ZnAlSbTe (P2), Cr on Al's site | ML-HSE06 (remark: further charges may be stable) | ε(-/0) − E<sub>v</sub> 0.63 eV
SrYAuSe3 (P21/m), Sn on Sr's site | ML-r2SCAN+rVV10 with HSE06 band edges (remark: further charges may be stable) | ε(-/0) − E<sub>v</sub> 0.91 eV
niobium trisulphide (NbS<sub>3</sub>) (P-1), carbon-for-sulfur substitution | ML-r2SCAN+rVV10 with HSE06 band edges (remark: further charges may be stable) | ε(-/0) − E<sub>v</sub> 1.02 eV
BaPaTaO6 (Pna21), N on O's site | ML-HSE06 (remark: further charges may be stable) | ε(-/0) − E<sub>v</sub> 1.76 eV
scandium tungstate (Sc<sub>2</sub>W<sub>3</sub>O<sub>12</sub>) (Pbcn), chlorine-for-oxygen substitution | ML-HSE06 (remark: further charges may be stable) | ε(-/0) − E<sub>v</sub> 5.37 eV
Sr2ZnN2 (I4/mmm), O on N's site | ML-HSE06 (remark: further charges may be stable) | ε(-/0) − E<sub>v</sub> 1.61 eV
CaZn<sub>3</sub>SiN<sub>4</sub> (P-1), oxygen-for-nitrogen substitution | ML-HSE06 (remark: further charges may be stable) | ε(-/0) − E<sub>v</sub> 2.94 eV
Sr<sub>2</sub>(NO<sub>3</sub>)(OH)<sub>3</sub> (P-62m), fluorine-for-oxygen substitution | ML-DD-RSH-CAM (remark: further charges may be stable) | ε(-/0) − E<sub>v</sub> 3.79 eV
magnesium silicon diphosphide (MgSiP<sub>2</sub>) (Pna2<sub>1</sub>), aluminum-for-magnesium substitution | ML-r2SCAN with HSE06 band edges (remark: further charges may be stable) | ε(-/0) − E<sub>v</sub> 2.43 eV
FeV<sub>3</sub>O<sub>9</sub> (iron vanadium oxide) (C2/c), molybdenum-for-vanadium substitution | ML-r2SCAN with HSE06 band edges (remark: further charges may be stable) | ε(-/0) − E<sub>v</sub> 3.52 eV
Tl3P11 (Cm), P vacancy | ML-r2SCAN+rVV10 with HSE06 band edges (remark: further charges may be stable) | ε(-/0) − E<sub>v</sub> 0.48 eV
Sc2GeSe5 (Imm2), Ge on Sc's site | ML-r2SCAN+rVV10 with HSE06 band edges (remark: further charges may be stable) | ε(-/0) − E<sub>v</sub> 0.79 eV